## Cl2 Fe5 Ti1 (space group P$\bar{3}$1m)
ML-hybrid DFT (HSE06) results
estimated band gap: 0.0 eV

## ZnBiAl2As3Se (space group Pmm2)
ML-hybrid DFT (HSE06) results
estimated band gap: 0.9 eV

## Ga5 Ir4 Ni6 Si5 (space group Cmcm)
ML-hybrid DFT (HSE06) results
estimated band gap: 0.0 eV

## Al2 Ca1 Hf1 N4 (space group I$\bar{4}$2m)
ML-DD-RSH-CAM results
estimated band gap: 4.4 eV

## Ac2 O4 Zn1 (space group Cmce)
ML-evGW0 results
estimated band gap: 3.9 eV

## C4 Co8 Ge1 Hf4 Si3 (space group Cmcm)
ML-hybrid DFT (HSE06) results
estimated band gap: 0.0 eV

## Al1 La1 Li2 S4 (space group I$\bar{4}$2m)
ML-hybrid DFT (HSE06) results
estimated band gap: 3.1 eV

## Mg12 Mn2 Ni3 O47 Zr14 (space group Pnnm)
ML-hybrid DFT (HSE06) results
estimated band gap: 3.2 eV

## Ca3 Ga3 O14 Sb1 Si2 (space group P321)
ML-hybrid DFT (HSE06) results
estimated band gap: 5.6 eV

## Ba2 O1 Sc2 Sn2 (space group I4/mmm)
ML-hybrid DFT (HSE06) results
estimated band gap: 0.0 eV

## H1 Mn3 Sb6 (space group Immm)
ML-hybrid DFT (HSE06) results
estimated band gap: 0.0 eV

## Mg5 O4 Se1 (space group P6$_3$/mmc)
ML-hybrid DFT (HSE06) results
estimated band gap: 3.3 eV

## Cl7 Cs2 Nb3 O5 (space group C2/c)
ML-hybrid DFT (HSE06) results
estimated band gap: 3.8 eV

## AcOI (space group R-3m)
ML-hybrid DFT (HSE06) results
estimated band gap: 4.1 eV

## B3 C3 Rh1 (space group C2/m)
ML-hybrid DFT (HSE06) results
estimated band gap: 0.0 eV

## Bi1 O1 S2 Sb1 (space group P4/nmm)
ML-hybrid DFT (HSE06) results
estimated band gap: 0.5 eV

## CaPaF6 (space group C2/m)
ML-hybrid DFT (HSE06) results
estimated band gap: 3.3 eV

## Cu2 Ge2 O5 (space group Pnma)
ML-hybrid DFT (HSE06) results
estimated band gap: 2.0 eV

## Mg3 O4 Zn1 (space group C2/m)
ML-hybrid DFT (HSE06) results
estimated band gap: 5.0 eV

## C$_{18}$H$_{12}$NaI$_2$O$_2$ (space group P2$_1$/c)
ML-hybrid DFT (HSE06) results
estimated band gap: 2.2 eV

## Sc2Ti8N4O13 (space group R-3m)
ML-hybrid DFT (HSE06) results
estimated band gap: 2.3 eV

## Ga1 N3 Sn1 Sr2 (space group Pnma)
ML-hybrid DFT (HSE06) results
estimated band gap: 2.1 eV

## Bi1 Ca1 Ir1 Nb1 S1 Se1 (space group P2$_1$)
ML-hybrid DFT (HSE06) results
estimated band gap: 0.0 eV

## Ag1 N2 O6 Pd1 (space group P3m1)
ML-hybrid DFT (HSE06) results
estimated band gap: 1.5 eV

## In1 S1 (space group P6$_3$/mmc)
ML-GW (G0W0@r²SCAN) results
estimated band gap: 1.9 eV

## Cu2 Ge1 S3 Se1 Zn1 (space group Cm)
ML-hybrid DFT (HSE06) results
estimated band gap: 1.5 eV

## As1 Cs2 K1 Mg1 S1 (space group C2/m)
ML-hybrid DFT (HSE06) results
estimated band gap: 1.7 eV

## In2 S1 Si1 (space group I$\bar{4}$2d)
ML-hybrid DFT (HSE06) results
estimated band gap: 1.3 eV

## Ba12 Bi9 Lu5 O42 (space group C2/m)
ML-hybrid DFT (HSE06) results
estimated band gap: 2.1 eV

## NaTiSi2O6 (space group P-1)
ML-hybrid DFT (HSE06) results
estimated band gap: 2.9 eV

## Hf2(PS4)2(SeS4) (space group Cc)
ML-hybrid DFT (HSE06) results
estimated band gap: 2.7 eV

## Ga1 Ge1 Pt1 Se3 (space group P$\bar{3}$m1)
ML-G0W0 with spin-orbit coupling results
estimated band gap: 0.9 eV